Estimates for ideal, clean interfaces

- Pm$\bar{3}$m ScAl$_{3}$(110) on an I4/mmm In(110) substrate: estimated r²SCAN+rVV10 interface separation energy 1.88 J m-2
- Pnma Co$_{2}$Si(001) on an I$\bar{4}$2d CdSnAs$_{2}$(101) substrate: estimated r²SCAN+rVV10 (remark: this method failed a lab check: work of separation) interface separation energy 1.85 J m-2
- Fm$\bar{3}$m LaMg$_{3}$(111) on a Fd$\bar{3}$m ZrW$_{2}$(111) substrate: estimated r²SCAN+rVV10 interface separation energy 3.81 J m-2
- Pm$\bar{3}$m LaZn(110) on an Immm K$_{2}$PtS$_{2}$(001) substrate: estimated r²SCAN+rVV10 (remark: this method failed a lab check: work of separation) interface separation energy 0.62 J m-2
- Pnma PtSi(011) on P4/mmm FePd(101): estimated r²SCAN+rVV10 interface separation energy 2.94 J m-2
- Pnma Pt$_{3}$Ge$_{2}$(100) on a Fm$\bar{3}$m Co(110) substrate: estimated r²SCAN+rVV10 interface separation energy 4.04 J m-2
- Pnma Co2Si(001) on R-3m LiCoO2(0001): estimated r²SCAN+rVV10 (remark: this method failed a lab check: work of separation) interface separation energy 0.94 J m-2
- F$\bar{4}$3m BeS(110) on a Pna2$_{1}$ ZnSiN$_{2}$(010) substrate: estimated r²SCAN+rVV10 interface separation energy 1.03 J m-2
- Fm-3m Ni(100) on Pnma Co2Si(001): estimated r²SCAN+rVV10 interface separation energy 4.58 J m-2
- Fdd2 Y$_{3}$Ge$_{5}$(001) on a Pm$\bar{3}$m ZrIr$_{3}$(100) substrate: estimated r²SCAN+rVV10 interface separation energy 5.44 J m-2
- Fm$\bar{3}$m TaN(100) on a Pm$\bar{3}$m ScPt$_{3}$(110) substrate: estimated r²SCAN+rVV10 interface separation energy 3.52 J m-2
- Pnnm RuSb$_{2}$(101) on a Fm$\bar{3}$m CaO(100) substrate: estimated r²SCAN+rVV10 interface separation energy 0.73 J m-2
- I4/mmm Pt$_{2}$Si(100) on a P$\bar{6}$m2 NbN(10$\bar{1}$0) substrate: estimated r²SCAN+rVV10 interface separation energy 1.62 J m-2
- Pnma PtSi(100) on a Pm$\bar{3}$m Ti$_{3}$InN(100) substrate: estimated r²SCAN+rVV10 interface separation energy 3.36 J m-2
- Fm$\bar{3}$m Ag(110) on a Cmcm Sr$_{3}$Sn$_{2}$O$_{7}$(100) substrate: estimated r²SCAN+rVV10 (remark: this method failed a lab check: work of separation) interface separation energy 0.73 J m-2
- Fm$\bar{3}$m PtSn$_{2}$(110) on a P2$_{1}$/c Pt$_{5}$Se$_{4}$(001) substrate: estimated r²SCAN+rVV10 interface separation energy 1.31 J m-2
- Cmcm BaPd(010) on a P6$_{3}$/mcm Zr$_{5}$Al$_{3}$C(10$\bar{1}$0) substrate: estimated r²SCAN+rVV10 interface separation energy 1.61 J m-2
- Cmc2$_{1}$ BaZnF$_{4}$(110) on a Fm$\bar{3}$m CaS(100) substrate: estimated r²SCAN+rVV10 interface separation energy 0.82 J m-2
- Cu$_{3}$Au(111) coating on SrMoO$_{4}$(001) (scheelite type): estimated r²SCAN+rVV10 (remark: this method failed a lab check: a work of adhesion's change between two substrates) work of interfacial separation per unit area 0.59 J m-2
- Li2PdO2(001) grown on K2PtCl4(201): estimated r²SCAN+rVV10 interface separation energy 0.32 J m-2
- Fm$\bar{3}$m Al(110) on a P$\bar{6}$m2 WC(11$\bar{2}$0) substrate: estimated r²SCAN+rVV10 interface separation energy 3.59 J m-2
- Pm$\bar{3}$m AuZn(100) on a Pnma TiSi(210) substrate: estimated r²SCAN+rVV10 interface separation energy 2.24 J m-2
- P4/mbm YB$_{4}$(110) on a Fm$\bar{3}$m YSe(100) substrate: estimated r²SCAN+rVV10 interface separation energy 2.1 J m-2
- R$\bar{3}$m RbLuO$_{2}$(10$\bar{1}$4) on a P$\bar{3}$m1 HfSe$_{2}$(0001) substrate: estimated r²SCAN+rVV10 interface separation energy 0.48 J m-2